Surrogate-model predictions for possibly hypothetical materials (not simulated directly).

Sc$_{3}$InSe$_{6}$ (P3m1, #156) was studied in ML-r2SCAN+rVV10, where its bulk modulus equals 40 GPa.

Within ML-r2SCAN+rVV10, As$_{71}$Se$_{29}$ glass (at.%) (remark: a learned potential made the glass) is found to have a Young's modulus of 20 GPa.

Te vacancy in Hg4SiTe6 (P213) was studied in ML-DD-RSH-CAM (remark: further charges may be stable), where its transition level above valence band (0/-1) equals 0.9 eV.

The (111) surface of BaCu2O3 (Cmmm) (from the bulk band edges) was studied in ML-HSE06 hybrid DFT, where its ionization energy equals 4.9 eV.

Pd3P on Ge(110) was studied in ML-r2SCAN with HSE06 band edges (remark: this method failed a lab check), where its electron barrier equals 0.6 eV.

Within ML-r2SCAN meta-GGA, MnNi$_{3}$Zn$_{2}$ (Pmmm, #47) is found to have a shear modulus of 71 GPa.

Within ML-HSE06 hybrid DFT, Zn$_{2}$AlO$_{2}$N (Cc, #9) is found to have an estimated band gap of 3.2 eV.

Sr$_{2}$La$_{2}$AlInSb$_{2}$Se$_{3}$ (P2$_{1}$/c, #14) was studied in ML-r2SCAN meta-GGA, where its electronic permittivity equals 9.

the Si$_{2}$Se (011) surface (Cmce, #64) was studied in ML-r2SCAN meta-GGA, where its work function equals 4.9 eV.

Within ML-r2SCAN meta-GGA, MgNb2O6 (C2/c) is found to have an electronic permittivity of 4.2.

Within ML-r2SCAN+rVV10 with HSE06 band edges, tetragonal MoO$_{2}$(100) on a hexagonal ZnS(10-10) [4H polytype] substrate (remark: this method failed a lab check) is found to have an electron barrier of 2.4 eV.

Cs$_{2}$KCr$_{3}$F$_{12}$ (P2$_{1}$, #4) was studied in ML-HSE06 hybrid DFT, where its estimated band gap equals 5.0 eV.

C on the O site in TiSi$_{3}$O$_{8}$ (P3$_{2}$21, #154) was studied in ML-HSE06 hybrid DFT (remark: further charges may be stable), where its transition level above valence band (0/-1) equals 4.3 eV.

Within ML-HSE06 hybrid DFT, Mn on the Zn site in BaZn$_{2}$(PO$_{4}$)$_{2}$ (P2$_{1}$/c, #14) (remark: further charges may be stable) is found to have a transition level above valence band (+1/0) of 1.7 eV.

The (20-1) surface of Sc2Ge2O7 (C2/m) was studied in ML-r2SCAN+rVV10, where its surface energy equals 1.3 J/m2.

Within ML-r2SCAN meta-GGA, amorphous Zr51Ti27Ta15Al7 oxide (remark: a learned potential made the glass) is found to have a static dielectric constant of 23.

Within ML-r2SCAN, quasi-harmonic to first order, Hf$_{2}$Ge (Pnma, #62) is found to have a mean linear thermal expansion at 300 K by r2SCAN of 8 10⁻⁶/K.

The neutral Sr vacancy in Sr$_{2}$S$_{3}$ (Pnma, #62) (in the strontium-rich limit) was studied in ML-r2SCAN+rVV10, where its formation energy equals 6.8 eV.

Na$_{3}$HfVSi$_{3}$O$_{12}$ (Cc, #9) was studied in ML-HSE06 hybrid DFT, where its static dielectric constant equals 11.

Within ML-r2SCAN+rVV10, B$_{4}$SnO$_{7}$ (I-42m, #121) is found to have a shear modulus of 106 GPa.

trizinc diphosphide (Pccn, #56) was studied in ML-HSE06 hybrid DFT, where its electronic permittivity equals 11.

Within ML-DD-RSH-CAM, C on the O site in antiperovskite Sr$_{3}$GeO (Pnma, #62) (remark: further charges may be stable) is found to have a transition level above valence band (+1/0) of 0.0 eV.

Ga$_{24}$Sb$_{15}$Se$_{27}$S$_{34}$ glass (at.%) was studied in ML-r2SCAN+D3 (remark: a learned potential made the glass), where its formation energy equals -0.5 eV/atom.

2L-MnBi$_{2}$Se$_{4}$ was studied in ML-r2SCAN+rVV10 (remark: this method failed a lab check), where its work of separation equals 0.30 J/m².